Surrogate-model predictions

Compound & Symmetry & Case & Method & Remark & Result \\
\hline
ZnTe & F-43m & Sc interstitial [+3], zinc-blende & surrogate HSE06 & - & rate-limiting migration barrier 1.19 eV \\
InGaAs2 & P-4m2 & mobile interstitial B carrying total charge +3, ordered zinc-blende & ML-estimated r2SCAN & - & hopping barrier for long-range diffusion 1.15 eV \\
monoclinic HfO2 & - & N substituting for O next to a Cr atom at an interstitial site & ML-HSE06 & - & fixed-charge binding energy for N_O(-1) + Cr_i(+2) → N_O–Cr_i(+1) 1.29 eV \\
SiC & F-43m & Sn migration by the vacancy mechanism, 3C, on Si's site, paired with a vacancy of Si, charge +4 & ML-predicted r2SCAN & - & hopping barrier for long-range diffusion 6.36 eV \\
θ-Al2O3 & C2/m & Cd_Al-Zr_Al pair & ML-estimated HSE06 & - & pair binding energy at total charge -2 -0.16 eV \\
ZrO2 & P42/nmc & Nb(Zr) diffusing via V(Zr) in the -3 charge state, tetragonal & surrogate HSE06 & - & kinetic barrier to long-range diffusion 3.31 eV \\
wurtzite ZnO & P63mc & Al substituting for Zn paired with an interstitial Cr atom at nearest-neighbour distance & surrogate HSE06 & shallow levels aren't counted & transition level above valence band (+2/+1) 1.79 eV \\
zinc-blende ZnS & - & Mn interstitial beside the S vacancy & ML-predicted HSE06 & - & Fermi-level-dependent binding energy at the conduction band's bottom 1.86 eV \\
hafnon, HfSiO4 & - & Co interstitial in charge state +3 & ML-r2SCAN & - & energy barrier for diffusion (excluding formation) 0.94 eV \\
bixbyite Y2O3 & - & Se on interstitial sites carrying total charge -2 & ML-estimated HSE06 & - & migration barrier 1.61 eV \\
rock-salt TiC & - & Ti-site Ge with an adjacent Ti vacancy & ML-predicted r2SCAN & - & migration barrier 4.87 eV \\
Si & Fd-3m & Cr migration by the interstitial mechanism, diamond-cubic, charge +1 & ML-estimated r2SCAN & - & diffusion barrier 0.73 eV \\
C & Fd-3m & Bi_C substitution next to a vacant C site & surrogate HSE06 & shallow levels aren't counted & E(-2/-3) − E_VBM 5.28 eV \\
hexagonal La2O3 & P-3m1 & As on O's site next to Sr on La's site & ML-HSE06 & - & binding energy for As_O(-1) + Sr_La(-1) → As_O–Sr_La(-2) -0.02 eV \\
zircon-type ZrSiO4 & - & Mo substituting for Zr adjacent to one Ti atom in place of a host Si atom & estimated HSE06 & - & binding energy of the complex formed via Mo_Zr(-1) + Ti_Si(-2) → Mo_Zr–Ti_Si(-3) 0.13 eV \\
bixbyite In2O3 & - & P on In's site next to Ti on In's site & estimated HSE06 & - & pair binding energy for a Fermi level at the host's own trapped hole's level -0.13 eV \\
beta-Ga2O3 & C2/m & 1NN complex of a single Ag atom replacing Ga with C substituting for O & surrogate HSE06 & - & binding energy (attraction positive) for Ag_Ga(0) + C_O(+4) → Ag_Ga–C_O(+4) 4.44 eV \\
wurtzite GaN & P63mc & one Fe atom in place of a host Ga atom immediately neighbouring O at an interstitial site & surrogate HSE06 & shallow levels aren't counted & transition level above valence band (+1/0) 0.62 eV \\
bulk 2H-WS2 & - & nearest-neighbour configuration of a single Be atom replacing W and the W vacancy & surrogate HSE06 & shallow levels aren't counted & ε(0/-1) referenced to the valence band edge 0.41 eV \\
zinc-blende GaAs & - & extra Na atom between lattice sites and the Ga_As substitutional defect on neighbouring sites & ML-predicted HSE06 & - & binding energy (attraction positive) for Ga_As(-1) + Na_i(+1) → Ga_As–Na_i(0) 0.54 eV \\
beta-Si$_{3}$N$_{4}$ & P6$_{3}$/m & complex of substitutional Lu on the Si site and a vanadium interstitial defect & ML-predicted hybrid DFT (HSE06) & shallow levels aren't counted & (2+/1+) defect level below the bottom of the conduction band 5.58 eV \\
anatase TiO2 & - & complex of C at a Ti site and an extra, interstitial H atom & ML-predicted HSE06 & - & defect-pair binding energy for C_Ti(+1) + H_i(+1) → C_Ti–H_i(+2) 0.72 eV \\
zinc-blende InP & - & nearest-neighbour pair of the B_In substitutional defect and the F_P substitutional defect & ML-estimated HSE06 & shallow levels aren't counted & energy of the +2/0 transition above the valence band top 0.98 eV \\
quartz (SiO2) & P3221 & Li_i-N_i complex & surrogate HSE06 & shallow levels aren't counted & E(+3/+2) − E_VBM 0.2 eV \\
HfZrO4 & Pc & nearest-neighbor pair of Ti at a Zr site and Ge substituting for Hf, an ordered alloy & ML-HSE06 & - & energy released by the reaction Ge_Hf(-2) + Ti_Zr(-1) → Ge_Hf–Ti_Zr(-3) -0.05 eV \\
LaAlO3 & R-3c & As_int with charge -1, rhombohedral & surrogate r2SCAN & - & migration barrier 0.99 eV \\
wurtzite AlN & - & one As atom in place of a host N atom adjacent to one Ca atom in place of a host Al atom & estimated HSE06 & - & binding energy for As_N(+1) + Ca_Al(-1) → As_N–Ca_Al(0) 0.82 eV \\
SiGe, ordered as zinc blende (the real alloy is random) & - & B on Ge's site next to interstitial Li & ML-HSE06 & - & pair binding energy at total charge 0 0.3 eV \\
zinc-blende GaSb & - & Ag_Ga–V_Ga pair [-1] & estimated r2SCAN & - & migration barrier 1.65 eV \\
cubic AlAs & - & Ti on the Al site next to a Mn interstitial & ML-HSE06 & - & association energy for Ti_Al(+1) + Mn_i(+1) → Ti_Al–Mn_i(+2) 0.02 eV \\
diamond-cubic Ge & Fd-3m & Te on Ge's site next to a vacancy of Ge & ML-HSE06 & - & binding energy for E_F pinned at the valence band's top 1.58 eV \\